Machine-learning estimates, not calculations

Formula  Space group  System  Method  Remark  Result
monoclinic HfO2  P21/c  Sc on Hf's site next to interstitial N  ML-HSE06  -  E_B (neutral) 2.57 eV
Al2O3  -  interstitial Ru atoms [0], corundum  ML-estimated r2SCAN  -  migration barrier 2.3 eV
4H-SiC  -  vanadium substitutional on Si adjacent to a Cd substitutional on Si  ML-estimated DFT-HSE06  shallow levels aren't counted  acceptor ionization energy (0/-1) 0.85 eV
monoclinic ZrO2  P21/c  Ba on Zr's site next to interstitial K  ML-HSE06  -  complex binding energy, Ba_Zr(0) + K_i(+1) → Ba_Zr–K_i(+1) 0.45 eV